{"compound": "Ni5Pd3", "space_group": "Cmmm", "system": "(110) surface", "method": "ML-BEEF-vdW, on RPBE's structures", "adsorption energy of H by BEEF-vdW [eV]": -0.3}